Surrogate-model predictions for known or invented materials.

BaPbZr2Se2O4 (Pmn21) by ML-HSEsol (remark: without LO-TO splitting) → maximum zone-center phonon frequency (no LO-TO splitting) 763 cm⁻¹
Am(OH)3 (P63/m) by ML-DFT (r2SCAN) (remark: without LO-TO splitting) → maximum zone-center phonon frequency (no LO-TO splitting) 3775 cm⁻¹
RaIn2Ga2CoGeSe10 (P2) by ML-r2SCAN+rVV10 (remark: without LO-TO splitting) → maximum zone-center phonon frequency (no LO-TO splitting) 299 cm⁻¹
Li₂HgSnSe₄ (Pmn2₁) by ML-DFT (r2SCAN) (remark: without LO-TO splitting) → maximum zone-center phonon frequency (no LO-TO splitting) 348 cm⁻¹
La₂Ce₃Ge₆Bi₄O₂₇ (P3m1) by ML-r2SCANh (remark: without LO-TO splitting) → maximum zone-center phonon frequency (no LO-TO splitting) 780 cm⁻¹
NbFe3O7 (P-1) by ML-hybrid DFT (HSE06) (remark: without LO-TO splitting) → maximum zone-center phonon frequency (no LO-TO splitting) 835 cm⁻¹
LiHI₂ (Pmmn) by ML-r2SCANh (remark: without LO-TO splitting) → maximum zone-center phonon frequency (no LO-TO splitting) 1211 cm⁻¹
NaErMo₂O₈ (I4̄) by ML-DFT (r2SCAN) (remark: without LO-TO splitting) → maximum zone-center phonon frequency (no LO-TO splitting) 910 cm⁻¹